Surrogate-model predictions

formula; symmetry; system; theory; binding energy E_b (Fermi level in the middle of the gap, energy cost of separating the pair) [eV]
o-HfO2; Pca21; nearest-neighbor Br_O–Si_Hf pair; estimated HSE; 1.44